Predictions of a model fitted to DFT for known or invented materials

compound & space group & functional & effective mass of a hole (m*$_h$) [m_e] \\
\hline
NdVO$_2$ & No. 166 & ML-DFT-r2SCAN & 1.98 \\